Surrogate-model predictions

[estimated r2SCAN+rVV10] Pm3̄m LaZn(111) on I4/mmm Pt₂Si(101): ideal work of separation = 2.91 J m-2